Machine-learning estimates, not calculations

Calculations on a film of hexagonal ThNi2(10-10) on cubic IrP3(110) with surrogate r2SCAN+rVV10 (remark: this method failed a lab check: work of separation) yield an ideal work of separation (W_sep) of 4.14 J m-2.

Calculations on a film of cubic YAg(100) on monoclinic HfTe3(001) with surrogate r2SCAN+rVV10 yield an ideal work of separation (W_sep) of 2.42 J m-2.

Calculations on Pm-3m YAg(110) on Pbcn Mo2C(111) with surrogate r2SCAN+rVV10 yield an ideal work of separation (W_sep) of 3.04 J m-2.

Calculations on Pb(111) bonded to Sr-terminated SrHfO3(101) (orthorhombic perovskite type) with surrogate r2SCAN+rVV10 (remark: this method failed a lab check: a work of adhesion's change between two substrates) yield a separation work of 0.54 J m-2.